According to ML-r2SCAN+rVV10, Sn₀.₇₅Zr₀.₂₅O₂ glass (remark: a learned potential made the glass) has a density of 6.26 g/cm³.
At the ML-r2SCAN+rVV10 with HSE06 band edges level, the barium triselenide (001) (P4̄2₁m)/cesium lead bromide (100) (Pm3̄m) heterointerface shows a valence offset (film less substrate) of -1.21 eV.